Estimated by a model fitted to DFT

ML-estimated r²SCAN+rVV10 predicts that a NiGe(001) [Pnma]/MnIr(112) [P4/mmm] junction has an ideal work of separation (W_sep) of 3.38 J m⁻². ML-estimated r²SCAN+rVV10 predicts that Pm-3m Ti3AlN(110) on P63/mmc Cr2AlC(0001) has an ideal work of separation (W_sep) of 4.91 J m⁻². ML-estimated r²SCAN+rVV10 predicts that a RuSi(100) [P2₁3]/Rb₂PtC₂(10-10) [P-3m1] junction has an ideal work of separation (W_sep) of 0.57 J m⁻². ML-estimated r²SCAN+rVV10 gives a PbClF(001) [P4/nmm]/ZnRh₂O₄(100) [Fd-3m] junction an ideal work of separation (W_sep) of 1.12 J m⁻². ML-estimated r²SCAN+rVV10 predicts that P42/mnm MnO2(100) on P21/c SrBiO3(010) has an ideal work of separation (W_sep) of 2 J m⁻². ML-estimated r²SCAN+rVV10 predicts that a Cr₅B₃(101) [I4/mcm]/Sm(0001) [P6₃/mmc] junction has an ideal work of separation (W_sep) of 3.9 J m⁻². ML-estimated r²SCAN+rVV10 predicts that a BaS(100) [Fm-3m]/RbCaF₃(100) [Pm-3m] junction has an ideal work of separation (W_sep) of 0.98 J m⁻². ML-estimated r²SCAN+rVV10 gives Ag(111)/SrF₂(111) (remark: this method failed a lab check: a work of adhesion's change between two substrates) a separation work of 0.43 J m⁻². ML-estimated r²SCAN+rVV10 gives a Mo₂N(100) [I4₁/amd]/PrOCl(001) [P4/nmm] junction (remark: this method failed a lab check: work of separation) an ideal work of separation (W_sep) of 0.69 J m⁻². ML-estimated r²SCAN+rVV10 gives an Os(10-11) [P6₃/mmc]/Hf₂Te(100) [C2/m] junction an ideal work of separation (W_sep) of 3.72 J m⁻². ML-estimated r²SCAN+rVV10 predicts that C2/m Ni3Sn4(100) on Fm-3m SrF2(111) (remark: this method failed a lab check: work of separation) has an ideal work of separation (W_sep) of 0.62 J m⁻². ML-estimated r²SCAN+rVV10 gives Cmcm CaSO4(100) on P42/mnm ZnF2(100) an ideal work of separation (W_sep) of 0.54 J m⁻². ML-estimated r²SCAN+rVV10 predicts that an YSi₂(11-20) [P6/mmm]/Th₂N₂Te(101) [I4/mmm] junction (remark: this method failed a lab check: work of separation) has an ideal work of separation (W_sep) of 1.05 J m⁻². ML-estimated r²SCAN+rVV10 gives a ZrSi₂(001) [Cmcm]/ZrB₁₂(100) [Fm-3m] junction an ideal work of separation (W_sep) of 2.64 J m⁻². ML-estimated r²SCAN+rVV10 predicts that a SrMnO₃(100) [Pm-3m]/ZnO(11-20) [P6₃mc] junction has an ideal work of separation (W_sep) of 2.66 J m⁻². ML-estimated r²SCAN+rVV10 gives a Re(10-10) [P6₃/mmc]/YbHg(100) [Pm-3m] junction an ideal work of separation (W_sep) of 2.86 J m⁻². ML-estimated r²SCAN+rVV10 gives Pm-3m ErMg(111) on Fd-3m Si(111) (remark: this method failed a lab check: work of separation) an ideal work of separation (W_sep) of 3.19 J m⁻². ML-estimated r²SCAN+rVV10 predicts that a SrPd₅(0001) [P6/mmm]/W₂C(010) [Pbcn] junction has an ideal work of separation (W_sep) of 4.51 J m⁻². ML-estimated r²SCAN+rVV10 predicts that NiAl(110)/HfSi₂(111) (remark: this method has passed no lab check, and failed one on pairs that react) has a separation work of 2.61 J m⁻². ML-estimated r²SCAN+rVV10 predicts that a Ta(111) [Im-3m]/Co(10-11) [P6₃/mmc] junction has an ideal work of separation (W_sep) of 4.3 J m⁻². ML-estimated r²SCAN+rVV10 gives a Zr₂Se(110) [Pnnm]/FeNi(100) [P4/mmm] junction an ideal work of separation (W_sep) of 3.72 J m⁻². ML-estimated r²SCAN+rVV10 predicts that a LaNi₂(111) [Fd-3m]/Fe₄N(100) [Pm-3m] junction has an ideal work of separation (W_sep) of 2.93 J m⁻². ML-estimated r²SCAN+rVV10 gives a FePt(001) [P4/mmm]/LiC(101) [Immm] junction (remark: this method failed a lab check: work of separation) an ideal work of separation (W_sep) of 2.6 J m⁻². ML-estimated r²SCAN+rVV10 gives Im-3m Fe(110) on Fm-3m RbBr(100) (remark: this method failed a lab check: work of separation) an ideal work of separation (W_sep) of 0.27 J m⁻². ML-estimated r²SCAN+rVV10 gives C2/m Ni3Sn4(100) on Pm-3m TiRu(110) an ideal work of separation (W_sep) of 3.35 J m⁻². ML-estimated r²SCAN+rVV10 gives Cmce CoGe2(201) on I4/mcm Ta2B(101) an ideal work of separation (W_sep) of 3.93 J m⁻². ML-estimated r²SCAN+rVV10 predicts that a KO(111) [Cmce]/SiO₂(10-10) [P3₂21] junction has an ideal work of separation (W_sep) of 0.97 J m⁻². ML-estimated r²SCAN+rVV10 gives a Nb₄AlC₃(0001) [P6₃/mmc]/Pb(100) [Fm-3m] junction an ideal work of separation (W_sep) of 2.34 J m⁻². ML-estimated r²SCAN+rVV10 gives Ir(111)/WO₂(111) (remark: this method has passed no lab check, and failed one on pairs that react) a separation work of 2.59 J m⁻². ML-estimated r²SCAN+rVV10 gives a LaSn₃(110) [Pm-3m]/PbZrO₃(100) [Pbam] junction (remark: this method failed a lab check: work of separation) an ideal work of separation (W_sep) of 0.81 J m⁻². ML-estimated r²SCAN+rVV10 gives P63/mmc K3P(10-10) on P63/mmc AgCoO2(0001) an ideal work of separation (W_sep) of 2.17 J m⁻². ML-estimated r²SCAN+rVV10 gives a Tb(0001) [P6₃/mmc]/SrS(100) [Fm-3m] junction (remark: this method failed a lab check: work of separation) an ideal work of separation (W_sep) of 0.8 J m⁻².